# Output of a DFT surrogate (not calculations)

[ML-r2SCAN+rVV10] HoHg(110) deposited on monoclinic MoO2(010) (remark: this method failed a lab check): work of separation = 2.72 J/m²
[ML-r2SCAN+rVV10 with HSE06 band edges] Co2FeGa(100) on top of MgSiAs2(110) (remark: this method failed a lab check): electron barrier = 0.75 eV
[ML-HSE06] RbK5F6 (C2/m, #12): predicted band gap = 8.16 eV
[ML-r2SCAN] B2AsP(001) (I-42d, #122), from the bulk band edges: ionization potential = 5.31 eV
[ML-r2SCAN] CuCdPt2O6 (Cmmm), neutral O vacancy, O-rich: formation energy = 2.48 eV
[ML-r2SCAN+rVV10] Ta3W2Si3B (P4/mmm), (112) surface: work function = 4.34 eV
[ML-HSE06] Hg2Ge2As3P (C2): predicted band gap = 0.00 eV
[ML-r2SCAN] Sr4Ni3Ag5Pd3Au5 (Ibam, #72): plasma frequency = 3.04 eV